Machine-learning estimates, not calculations

Formula  Method  Work of separation [J m-2]
P-6m2 MoP(10-10) on Pnma Cr3C2(001)  surrogate r2SCAN+rVV10  3.8